Estimates from a network trained on simulations for known or invented materials (not calculations):

Calculations on I_Se in GeAsSe in Pnna with ML-r2SCAN+rVV10 with HSE06 band edges (remark: further charges may be stable) yield a transition level above valence band (0/-1) of 1.65 eV.
With ML-HSE06 + spin-orbit coupling, we obtain for the junction between AlGaSb (25% Al) and In0.5Al0.5As0.4375Sb0.5625, (001) orientation, at the in-plane lattice constant of GaSb (remark: this method failed a lab check) a hole barrier from the first layer into the second of 0.33 eV.
With ML-r2SCAN, we obtain for Pb dissolved in Ag at 450 K a free energy of segregation to grain boundaries of -0.33 eV.
Calculations on a Ti3PtH3(211) slab in Pm-3n with ML-r2SCAN yield a work function of 3.79 eV.